Q: What does ML-DFT (r2SCAN) give for La2Pd4SbSn3 [P-4m2]?
A: The elastic constant (C66) is 23 GPa.

Task: estimate the ML-DFT (r2SCAN) result for K(H3PO4)(H2PO4) [P21/c].
Answer: elastic constant (C66) 11 GPa

Task: estimate the ML-DFT (r2SCAN) result for ScNbPd [P4/nmm].
Answer: elastic constant (C66) 53 GPa

Q: What does ML-DFT (r2SCAN) give for Pt3PbSb2 [Cmcm, #63]?
A: The elastic constant (C66) is 39 GPa.

Task: estimate the ML-DFT (r2SCAN) result for Ca2TiS4Ge3 [P-4m2, #115].
Answer: elastic constant (C66) 39 GPa

Q: What does ML-DFT (r2SCAN) give for SrH2 [Pnma]?
A: The elastic constant (C66) is 30 GPa.

Task: estimate the ML-DFT (r2SCAN) result for Ca2ZnPN [P21/m].
Answer: elastic constant (C66) 45 GPa

Q: What does ML-DFT (r2SCAN) give for MgNi4Zn8 [I4/mmm]?
A: The elastic constant (C66) is 30 GPa.

Task: estimate the ML-DFT (r2SCAN) result for LiAsN2 [Pbcm, #57].
Answer: elastic constant (C66) 60 GPa

Q: What does ML-DFT (r2SCAN) give for ScRh2Te2 [I4/mmm]?
A: The elastic constant (C66) is 43 GPa.

Q: What does ML-DFT (r2SCAN) give for HoMg2Si2 [I4/mmm, #139]?
A: The elastic constant (C66) is 55 GPa.

Task: estimate the ML-DFT (r2SCAN) result for Li3AcAg2Ge6 [I4/mmm].
Answer: elastic constant (C66) 33 GPa